Provenance: each value below was estimated by a machine-learned model emulating the named method, and none was calculated or measured. Some random noise has been added.

Going by ML-estimated HSE06, the pairwise binding energy for a pair of adjacent defects in monolayer MoS2 comprising a single N adatom and one Na atom adsorbed on the sheet (remark: all defects neutral) should be about 1.7 eV.
Note that the ML-estimated HSE06 defect-defect binding energy for Co at a site normally held by Zr in the first coordination shell of Nb at an interstitial site in monoclinic ZrO2 (remark: all defects neutral) is 7.2 eV.
The ML-estimated HSE06 value of the binding energy (cost of moving the two defects far apart, all species neutral) for the Co interstitial next to a single Sn atom replacing Al in AlN is 0.0 eV.
The entry for the 1NN complex of a single Zn atom replacing Zr with a single Ta atom replacing Zr in ZrSiO4 records the ML-estimated HSE06 pair stabilization energy (energy saved by combining two neutral defects into a neutral complex) as about 4.8 eV.
If you need the neutral complex binding energy for a defect pair in InP with an extra Mn atom between lattice sites next to Ga substituting for In, ML-estimated HSE06 gives 0.63 eV.
For a system consisting of monoclinic HfO2 containing the Te_O substitutional defect and interstitial Sc as nearest neighbours, the ML-estimated HSE06 neutral-pair binding energy is 0.4 eV.
Within the ML-estimated HSE06 approximation, the binding energy (energy released when two neutral defects form a neutral pair) for a single S atom replacing N directly beside Li at a site normally held by Ga in GaN takes the value about 4.1 eV.
ML-estimated HSE06 | Se on the O sublattice and an extra C atom between lattice sites side by side in α-Al2O3 | pair binding strength (energy by which the neutral pair lies below its separate neutral constituents) | about 0.5 eV
Within ML-estimated HSE06, the defect binding energy (pair and separate parts all uncharged, positive means bound) for diamond containing substitutional Ru and one Mg atom in place of a host C atom as nearest neighbours comes to 3.1 eV.
This section concerns θ-Al2O3 containing the F interstitial and one Mn atom in an interstitial position as nearest neighbours (remark: all defects neutral), whose pairwise binding energy in ML-estimated HSE06 is 5.2 eV.
Within ML-estimated HSE06, the defect-defect binding energy for the Sn-on-Ti substitution next to the Sc interstitial in TiO2 (P42/mnm) (remark: all defects neutral) comes to about 0.3 eV.
The association energy (energy released on pairing, with all species neutral) obtained with ML-estimated HSE06 for In2O3 (Ia-3) with the Te_O substitutional defect sitting right next to one Pt atom in place of a host In atom is about 0.7 eV.
